Output of a DFT surrogate for materials that may not exist (not first-principles results).

ML-DFT (r2SCAN) gives HfRh6Ge3P [P-6m2] a C33 of 306 GPa.
ML-DFT (r2SCAN) gives Sr9Nb3Al24SiNi4 [#160] a C33 of 135 GPa.
ML-DFT (r2SCAN) gives Cr2Fe4PdPt [I-4m2] a C33 of 233 GPa.
ML-DFT (r2SCAN) gives GaAg [#191] a C33 of 153 GPa.
ML-DFT (r2SCAN) predicts that GaYMn6 [#123] has a C33 of 119 GPa.
ML-DFT (r2SCAN) gives Ir3Ag3Fe8In2Ba4 [#189] a C33 of 109 GPa.
ML-DFT (r2SCAN) gives NbW3 [#123] a C33 of 484 GPa.
ML-DFT (r2SCAN) gives potassium metagallate [#33] a C33 of 100 GPa.
ML-DFT (r2SCAN) gives In2YLa [#166] a C33 of 99 GPa.
ML-r2SCAN+rVV10 gives V4H8N2O2S [P-1] a C33 of 90 GPa.
ML-DFT (r2SCAN) gives MgScN2 [#160] a C33 of 314 GPa.
ML-DFT (r2SCAN) gives WBaF6 [#2] a C33 of 77 GPa.